Formula, Functional, Remark, Electron barrier [eV]
ZrSi/GaN(0001) contact, ML-r²SCAN with HSE06 band edges, this method failed a lab check, 0.73